According to ML-r2SCAN meta-GGA, amorphous Hf42Zn37Se14Si7 oxide (remark: a learned potential made the glass) has a static dielectric constant of 14.8.
At the ML-r2SCAN meta-GGA level, amorphous 46.2HfO$_{2}$-28BaO-18.3ZrO$_{2}$-7.5Y$_{2}$O$_{3}$ (mol%) (remark: a learned potential made the glass) shows a static dielectric constant of 17.3.
According to ML-r2SCAN meta-GGA, a-Ge$_{31}$Si$_{7}$Sb$_{42}$Se$_{20}$ (remark: a learned potential made the glass) has a static dielectric constant of 27.5.
At the ML-r2SCAN meta-GGA level, amorphous Hf–Al–O–N (25.3 at.% Hf, 12.4 at.% Al, 48.6 at.% O and 13.7 at.% N) (remark: a learned potential made the glass) shows a static dielectric constant of 17.9.
At the ML-r2SCAN meta-GGA level, amorphous Zn54S43Ga3 oxide (remark: a learned potential made the glass) shows a static dielectric constant of 8.2.
At the ML-r2SCAN meta-GGA level, amorphous 82.5SnO$_{2}$-11.6BaO-5.8In$_{2}$O$_{3}$ (mol%) (remark: a learned potential made the glass) shows a static dielectric constant of 14.3.
At the ML-r2SCAN meta-GGA level, a-Si$_{24}$Se$_{76}$ (remark: a learned potential made the glass) shows a static dielectric constant of 6.12.
According to ML-r2SCAN meta-GGA, amorphous 73.9Ta$_{2}$O$_{5}$-26.1HfO$_{2}$ (mol%) (remark: a learned potential made the glass) has a static dielectric constant of 18.7.
At the ML-r2SCAN meta-GGA level, amorphous Zn52Ge26In12Sn10 oxide (remark: a learned potential made the glass) shows a static dielectric constant of 12.4.
According to ML-r2SCAN meta-GGA, a-Cu$_{58}$N$_{30}$H$_{12}$ (2.924 g/cc) (remark: a learned potential made the glass) has a static dielectric constant of 16.2.
According to ML-r2SCAN meta-GGA, a-W$_{0.68}$Ba$_{0.32}$O$_{0.833}$N$_{1.018}$ (remark: a learned potential made the glass) has a static dielectric constant of 15.2.
At the ML-r2SCAN meta-GGA level, amorphous Al86Ta14 oxide (remark: a learned potential made the glass) shows a static dielectric constant of 10.0.
According to ML-r2SCAN meta-GGA, a-Mg$_{24}$Se$_{68}$Te$_{8}$ (remark: a learned potential made the glass) has a static dielectric constant of 12.6.
At the ML-r2SCAN meta-GGA level, a-As$_{26}$Ge$_{9}$Se$_{65}$ (remark: a learned potential made the glass) shows a static dielectric constant of 9.6.
At the ML-r2SCAN meta-GGA level, amorphous 69.9ZnO-20.5In$_{2}$O$_{3}$-9.6GeO$_{2}$ (mol%) (remark: a learned potential made the glass) shows a static dielectric constant of 13.8.
According to ML-r2SCAN meta-GGA, amorphous 62ZrO$_{2}$-38SiO$_{2}$ (mol%) (remark: a learned potential made the glass) has a static dielectric constant of 13.7.
At the ML-r2SCAN meta-GGA level, amorphous 18.3La$_{2}$O$_{3}$-36.7MgO-26ZrO$_{2}$-18.9HfO$_{2}$ (mol%) (remark: a learned potential made the glass) shows a static dielectric constant of 20.6.
At the ML-r2SCAN meta-GGA level, amorphous Zn65Sn28Al7 oxide (remark: a learned potential made the glass) shows a static dielectric constant of 13.7.
At the ML-r2SCAN meta-GGA level, amorphous Si51Ti30P19 oxide (remark: a learned potential made the glass) shows a static dielectric constant of 6.63.
According to ML-r2SCAN meta-GGA, amorphous 65.9ZnO-10.8In$_{2}$O$_{3}$-20.5SiO$_{2}$-2.8Ga$_{2}$O$_{3}$ (mol%) (remark: a learned potential made the glass) has a static dielectric constant of 11.5.
At the ML-r2SCAN meta-GGA level, amorphous 76.8SiO$_{2}$-13B$_{2}$O$_{3}$-10.2GeO$_{2}$ (mol%) (remark: a learned potential made the glass) shows a static dielectric constant of 3.82.
According to ML-r2SCAN meta-GGA, a-B$_{43}$Al$_{19}$H$_{12}$C$_{26}$ (2.239 g/cc) (remark: a learned potential made the glass) has a static dielectric constant of 13.3.
According to ML-r2SCAN meta-GGA, amorphous K91S9 oxide (remark: a learned potential made the glass) has a static dielectric constant of 9.8.
At the ML-r2SCAN meta-GGA level, a-Hf$_{0.76}$Al$_{0.13}$La$_{0.11}$O$_{0.681}$N$_{0.799}$ (remark: a learned potential made the glass) shows a static dielectric constant of 23.5.